Approximate values: calculated results with some random noise added.

For reference, the approximate HSE06 binding energy (isolated defects minus complex) for neutral pair from neutral constituents for Ag on Cd's site next to As on Te's site in zinc-blende CdTe (F-43m) (remark: the host may rearrange around Ag_Cd–As_Te(0)) is about 0.81 eV.
This section concerns diffusion of the C_N-V_N complex in boron nitride (P6₃/mmc, #194, hexagonal, net charge 0), whose E_m (3D) in approximate r2SCAN is about 5.96 eV.
Approximate r²SCAN+rVV10 with HSE06 band edges predicts the barrier height for holes going from WTeS to HfSSe for HfSSe on WTeS (remark: this method failed a lab check: barrier for holes) to be about 0.2 eV.
The approximate r²SCAN+rVV10 with HSE06 band edges prediction for the barrier height for holes going from WSi₂N₄ to WS₂ of WS₂/WSi₂N₄ bilayer (remark: this method failed a lab check: barrier for holes) is about 0.0 eV.
Result for a Σ3(111) grain boundary in Mo with O for its roomy atom, in a 2-fold cell, approximate HSE06 (Ansatz, on a learned potential's structure, coarse mesh) level, mean segregation energy ΔE_seg per point defect: -2.61 eV.
The metastable (4+/3+) thermodynamic transition level above the valence band edge that approximate HSE06 assigns to a defect pair of a carbon dopant on an oxygen site and a lanthanum dopant on a hafnium site in baddeleyite-type hafnium dioxide is about 1.79 eV.
The barrier height for electrons going from ZrSe₂ to ZrSe₃ that approximate r²SCAN+rVV10 with HSE06 band edges assigns to ZrSe₃/ZrSe₂ bilayer is about 0.7 eV.
The table lists the approximate r2SCAN energy of segregation to the interface from within Si₀.₇₅Ge₀.₂₅ for N replacing Ge or Si at the interface between Si₀.₇₅Ge₀.₂₅ and the Si(001) substrate (at a coverage of 0.84 × 10¹⁴ atoms cm⁻²) (remark: another sort of site lies lower; the alloy is an ordered stand-in; a nearly equal site gives another shift) as 0.0 eV.
What does approximate dielectric-dependent hybrid + spin-orbit coupling give for the barrier height for holes going from Ba₀.₅Ca₀.₅Zr₀.₅Hf₀.₅O₃ to KTaO₃ of a Ba₀.₅Ca₀.₅Zr₀.₅Hf₀.₅O₃/KTaO₃ heterostructure on a (001) Ba₀.₅Ca₀.₅Zr₀.₅Hf₀.₅O₃ substrate? about -0.6 eV.
Approximate HSE06 predicts the metastable (-/2-) thermodynamic transition level below the conduction band edge for Al on Zr's site next to C on O's site in HfZrO4 (Pc, an ordered alloy) to be about 2.25 eV.
Estimated grain boundary segregation free energy for Ir alloyed with Co (T = 500 K) (approximate r2SCAN): -0.12 eV.
With the approximate r2SCAN functional, the highest transition-state energy among solute hops for Ge migration by the vacancy mechanism in W (Im-3m, bcc, on W's site, paired with a vacancy of W) works out to about 0.47 eV.
For F-43m BAs(110) on P-3m1 Pr2O2Se(01-11) (remark: 4f levels left out), approximate r²SCAN+rVV10 with HSE06 band edges gives the barrier height for holes going from BAs to Pr₂O₂Se as 0.55 eV.
For an a-Si₀.₈Zr₀.₂O₂/Ga₂AsSb stack (remark: a learned potential made the glass; this method failed its lab check), the electron tunneling barrier at the approximate r²SCAN with hybrid band edges level of theory is about 3.9 eV.
At the approximate HSE06 level, the binding energy (isolated defects minus complex) for As_N⁰ + C_N⁻ -> (As_N-C_N)⁻ for a defect pair of an arsenic dopant on a nitrogen site and a carbon dopant on a nitrogen site in wurtzite gallium(III) nitride is about -0.4 eV.
With the approximate HSE06 functional, the binding energy (isolated defects minus complex) for neutral pair from neutral constituents for a defect pair of a fluorine dopant on an oxygen site and interstitial fluorine in baddeleyite (zirconium oxide) (remark: F_O–F_i can rearrange into a lower defect; the host may rearrange around F_i(0); F_i can rearrange into a lower defect) works out to about 4.9 eV.
This section concerns Be in place of Ga at the interface of InAs on GaSb(001) (1.33×10¹⁴ per cm²), whose energy of segregation to the interface from within GaSb in approximate r2SCAN is -0.01 eV.
